Wherever a method is named below, the value is a machine-learned estimate of what it would give, not a calculation or measurement. Some random noise has been added.

Going by ML-predicted r2SCAN, the relaxed adhesion energy (work per area to split the interface, minimized over which surface keeps the impurity) for Ti(0001) on Al-ended 211 MAX-type Ti2AlC(0001) with 10.6 atoms of N per square nanometre where the two meet (remark: not checked against measurements) should be 1.74 J/m2.
Here the binding energy (cost of moving the two defects far apart, all species neutral) for H at a site normally held by As and Pt at a site normally held by B in adjacent positions in the BAs (F-43m) lattice is given by ML-predicted HSE06 as 3.6 eV.
Evaluating the work of separation for an interface holding an amount of S equivalent to 2/3 ML between Sc(0001) and W2C(111) (ζ-Fe2N structure) (remark: this method has passed no lab check, and failed one on pairs that react) with ML-predicted r2SCAN+rVV10 gives 3.3 J/m².
Result for a complex of an adsorbed Li atom and an added Pt atom on top of the layer at nearest-neighbour separation in monolayer MoSe2, ML-predicted HSE06 level, binding energy (neutral pair relative to its separate neutral parts, positive if bound): about 1.6 eV.
Next is Ni at an interstitial site taken up by the V_Zn defect in wurtzite ZnO (remark: all defects neutral), where ML-predicted HSE06 puts the pairwise binding energy at 5.1 eV.
For the pairing energy (isolated neutral defects minus neutral pair, positive if bound) for the first-neighbour pair formed by a single Fe interstitial and the H_O substitutional defect in SiO2 (P3221), the ML-predicted HSE06 value is 3.3 eV.
The value we adopt for the ML-predicted HSE06 pair binding strength (energy by which the neutral pair lies below its separate neutral constituents) of Zr at a site normally held by Ge and Pd occupying one Ge site side by side in SiGe, ordered as zinc blende (the real alloy is random) is 0.6 eV.
